Machine-learned estimates follow: all values approximate what the named method would give, and none is a calculation or measurement. Some random noise has been added.

Evaluating the relaxed work of separation (impurity left on the energetically preferred surface) for an interface holding F at 1/4 monolayer coverage between In (101) and C-terminated W$_{2}$C (110) (remark: not checked against measurements) with ML-predicted r2SCAN meta-GGA gives 1.0 J/m².
Note that the ML-predicted r2SCAN+rVV10 film-substrate work of separation (including relaxation, with the impurity remaining on the surface where it is more stable) for Ag (111) on MoSi$_{2}$ (001) with O at a coverage of 1/2 ML trapped beneath the film (remark: this method has passed no lab check, and failed one on pairs that react) is 0.53 J/m².
Evaluating the relaxed separation energy per unit area for an interface holding N at an areal density of 7.4 nm^-2 between Ir (111) and B-terminated VB$_{2}$ (0001) (remark: not checked against measurements) with ML-predicted r2SCAN meta-GGA gives 0.9 J/m².
If ML-predicted r2SCAN+rVV10 is used for In (101) on ZrC (110) with F at a dose of 6.4e14 cm^-2 where the two meet (remark: this method has passed no lab check, and failed one on pairs that react), the resulting relaxed work of adhesion is 1.96 J/m².
What does ML-predicted r2SCAN meta-GGA give for the film-substrate work of separation (including relaxation, with the impurity remaining on the surface where it is more stable) of an interface holding 7.7 atoms/nm² of Cl between Al (001) and LaScO$_{3}$ (100) (remark: not checked against measurements)? 1.2 J/m².
Q: What is the ML-predicted HSE06 hybrid DFT binding energy (positive if they attract) (between neutral defects) for the vacancy–La complex (V_Mg–La_Mg) in MgO (Fm-3m, No. 225)? A: about 5.45 eV.
ML-predicted HSE06 hybrid DFT | ML WS$_{2}$ with an added B atom on top of the layer sitting right next to the Cl adatom (remark: all defects neutral) | binding energy | about 3.4 eV
Property: relaxed work of separation (impurity left on the energetically preferred surface); system: Pd (001) on Sr-terminated SrSnO$_{3}$ (010) with Mg at an areal density of 12.3 nm^-2 trapped beneath the film (remark: not checked against measurements); ML-predicted r2SCAN meta-GGA value: about 1.24 J/m².
As for the Be-on-Si substitution at the SiGe (100) face beneath a layer of EuSi$_{2}$ (ThSi2 type) (remark: an idealized interface), the interfacial dopant segregation energy with ML-predicted r2SCAN meta-GGA comes out at about -0.8 eV.
In the case of interstitial Pt sitting between the RuO$_{2}$ film and the Si (110) surface (remark: an idealized interface), the interfacial segregation energy (energy at the preferred interface site, taking the semiconductor interior as zero) from ML-predicted r2SCAN meta-GGA is -0.5 eV.
ML-predicted HSE06 hybrid DFT puts the binding energy (positive if they attract) (between neutral defects) for substitutional yttrium on the silicon site complexed with vanadium in an interstitial position in zinc-blende Si$_{0.5}$Ge$_{0.5}$ (an ordered alloy) at 2.2 eV.
The interface segregation energy obtained with ML-predicted r2SCAN meta-GGA for one Fe atom in an interstitial position where La$_{0.8}$Si$_{0.2}$O$_{1.6}$ meets Si (100) (remark: an idealized interface; a learned potential made the glass) is about -0.3 eV.
ML-predicted r2SCAN meta-GGA | an extra Hf atom between lattice sites at the interface that Ge (100) forms with La$_{0.6}$Al$_{0.4}$O$_{1.5}$ (remark: an idealized interface; a learned potential made the glass) | dopant segregation energy | about -6.45 eV
The value we adopt for the ML-predicted r2SCAN meta-GGA solute segregation energy (energy with the dopant at its preferred interface site less that with it in the semiconductor) of interstitial Ta at the junction of ErBi (relaxed from COD 1539423) and Si (111) (remark: an idealized interface) is -2.1 eV.
The ML-predicted r2SCAN meta-GGA number for the relaxed film-substrate work of separation of the interface between Au (111) and O-terminated PtCoO$_{2}$ (0001) containing 0.57 ML of Cl (remark: not checked against measurements) is about 0.06 J/m².
ML-predicted HSE06 hybrid DFT E_bind (energy cost of separating the pair) for neutral defects for a pair made of a H substitutional and a Zr substitutional in Si: about 2.8 eV.
